| compound | space group | theory | result |
|---|---|---|---|
| orthorhombic PbFeO(BO<sub>3</sub>) | Pnma | ML-hybrid DFT (HSE06) | optical permittivity ε<sub>opt</sub> 4.46 |
| orthorhombic Zn<sub>2</sub>PdO<sub>3</sub> | Immm | ML-hybrid DFT (HSE06) | optical permittivity ε<sub>opt</sub> 5.33 |
| Sr2CaNb4O8Te | P21/m | ML-DFT (r2SCAN) | optical permittivity ε<sub>opt</sub> 7.44 |
| Ca2Al2Te2S3 | P-3m1 | ML-r2SCANh | optical permittivity ε<sub>opt</sub> 4.98 |
| La3RhO6 | Ia-3 | ML-DFT (r2SCAN) | ε<sub>∞</sub> (r2SCAN) 5.17 |
| SrTiO3 | R3c | ML-HSE06, on the structure from r2SCAN+U | optical permittivity ε<sub>opt</sub> 4.94 |
| tetragonal NaAsN<sub>2</sub> | I-42d | ML-hybrid DFT (HSE06) | optical permittivity ε<sub>opt</sub> 4.06 |
| monoclinic BaIn<sub>2</sub>Pd<sub>2</sub>F<sub>12</sub> | P2<sub>1</sub>/c | ML-DFT (r2SCAN) | optical permittivity ε<sub>opt</sub> 2.71 |
| tetragonal Ag<sub>4</sub>TiS<sub>4</sub> | I-42m | ML-hybrid DFT (HSE06) | optical permittivity ε<sub>opt</sub> 6.36 |
| Zn4Si3GeO12 | Amm2 | ML-DFT (r2SCAN) | optical permittivity ε<sub>opt</sub> 2.93 |
| MgNb2O4 | R3m | ML-DFT (r2SCAN) | ε<sub>∞</sub> (r2SCAN) 8.2 |
| trigonal HoCrTeO<sub>6</sub> | P-31c | ML-PBEsol+U | optical permittivity ε<sub>opt</sub> 4.40 |
| AgCa6InPt8(BO3)16 | R-3 | ML-DFT (r2SCAN) | ε<sub>∞</sub> (r2SCAN) 4.17 |
| ErPO3Se | P1 | ML-hybrid DFT (HSE06) | optical permittivity ε<sub>opt</sub> 3.76 |
| triclinic TaAsO<sub>4</sub> | P-1 | ML-DFT (r2SCAN) | ε<sub>∞</sub> (r2SCAN) 4.51 |
| monoclinic V<sub>2</sub>Cr<sub>3</sub>Cu<sub>2</sub>O<sub>10</sub> | C2 | ML-r2SCAN+U and HSE06 | optical permittivity ε<sub>opt</sub> 6.41 |